Estimates, from a fitted model

ML-estimated linear expansion coefficient [10⁻⁶ K⁻¹]
B1 Rh1 | 9
Pd0.75Cu0.25 | 13
Fe1 Mo2 N2 Ti1 | 8
La1.1Nd0.9NiO4.15 | 13
B3 Li1 O9 Sr4 | 15
Nb1 O6 Sr2 Tm1 | 9
Mo0.81V0.19 | 6.1
F3 Li1 Zn1 | 18